# Properties predicted by machine learning for real and hypothetical materials (not simulated directly)

Sb3Ti2Cu2 in R-3m
functional: ML-r2SCAN
phonon-limited resistivity at 300 K: 71 μΩ cm

In6Ir4La in P-6m2
functional: ML-r2SCAN
phonon-limited resistivity at 300 K: 39.8 μΩ cm

Rb2Bi in Imma
functional: ML-r2SCAN
phonon-limited resistivity at 300 K: 83 μΩ cm

Cu3SiSe4 in I-42m
functional: ML-r2SCAN
phonon-limited resistivity at 300 K: 45.7 μΩ cm

PdBi2Lu6Gd3O3 in P6/mmm
functional: ML-r2SCAN
phonon-limited resistivity at 300 K: 86 μΩ cm

Ta4Se9 in R3m
functional: ML-PBEsol
phonon-limited resistivity at 300 K: 177 μΩ cm

Ta3Y4 in Immm
functional: ML-r2SCAN
phonon-limited resistivity at 300 K: 99 μΩ cm

Zr3HfN3 in Pm-3m
functional: ML-r2SCAN
phonon-limited resistivity at 300 K: 32.7 μΩ cm

Au3Ru3Cu2 in I222
functional: ML-PBEsol
phonon-limited resistivity at 300 K: 20.2 μΩ cm

Pt2Ga2Zn7Mg6La5 in P-3
functional: ML-r2SCAN
phonon-limited resistivity at 300 K: 86 μΩ cm

CuSc4Zr2SbO6 in R3m
functional: ML-r2SCAN
phonon-limited resistivity at 300 K: 78 μΩ cm

NaSi3Ni4Au3 in F-43m
functional: ML-PBEsol
phonon-limited resistivity at 300 K: 21.0 μΩ cm

Co3Nb in Imm2
functional: ML-PBEsol
phonon-limited resistivity at 300 K: 31.0 μΩ cm

Mg3SiSn6GePt4 in Immm
functional: ML-r2SCAN
phonon-limited resistivity at 300 K: 36.6 μΩ cm

Th5W3 in P4/nmm
functional: ML-PBEsol
phonon-limited resistivity at 300 K: 62 μΩ cm

Ge2Ag in I4/mmm
functional: ML-r2SCAN
phonon-limited resistivity at 300 K: 13.0 μΩ cm

Sr4Zn3 in P6/mmm
functional: ML-r2SCAN
phonon-limited resistivity at 300 K: 54 μΩ cm

PdGe in I41/amd
functional: ML-PBEsol with spin–orbit coupling
phonon-limited resistivity at 300 K: 20.8 μΩ cm

Au6PdZn6Zr3 in Amm2
functional: ML-r2SCAN
phonon-limited resistivity at 300 K: 43.8 μΩ cm

V4SiC2 in Cmcm
functional: ML-r2SCAN
phonon-limited resistivity at 300 K: 55 μΩ cm

Bi2CrY6 in P-62m
functional: ML-PBEsol with spin–orbit coupling
phonon-limited resistivity at 300 K: 132 μΩ cm

W4Pd2Nb3Hf2 in P212121
functional: ML-r2SCAN
phonon-limited resistivity at 300 K: 57 μΩ cm

Rh2SrP2 in I4/mmm
functional: ML-r2SCAN
phonon-limited resistivity at 300 K: 42.1 μΩ cm

Ni3Co3HoB6 in Cm
functional: ML-r2SCAN
phonon-limited resistivity at 300 K: 44.5 μΩ cm

Zn4RhNi3 in P4/mmm
functional: ML-r2SCAN
phonon-limited resistivity at 300 K: 5.6 μΩ cm

Co3Zr3C in Fd-3m
functional: ML-PBEsol
phonon-limited resistivity at 300 K: 151 μΩ cm

AlCaGe in P-6m2
functional: ML-r2SCAN
phonon-limited resistivity at 300 K: 56 μΩ cm

Fe64RhSi63 in Pm-3m
functional: ML-PBEsol with spin–orbit coupling
phonon-limited resistivity at 300 K: 26.3 μΩ cm

PtPd5CuMg15 in P-6m2
functional: ML-r2SCAN
phonon-limited resistivity at 300 K: 10.8 μΩ cm

Mn4Zn6Rh5O20 in Fm-3m
functional: ML-r2SCAN
phonon-limited resistivity at 300 K: 112 μΩ cm

IrYBa2O6 in Fm-3m
functional: ML-PBEsol
phonon-limited resistivity at 300 K: 66 μΩ cm

Pt9Al10Mg3Y2 in Cmmm
functional: ML-r2SCAN
phonon-limited resistivity at 300 K: 20.3 μΩ cm